Output of a DFT surrogate:

GeLa$_{2}$O$_{4}$Se [Pbcm], (001) slab, from the bulk band edges by ML-r2SCAN => IP 4.48 eV
Cl$_{6}$Tl$_{2}$Zr [Fm-3m], (211) slab, from the bulk band edges by ML-HSE06 => IP 7.97 eV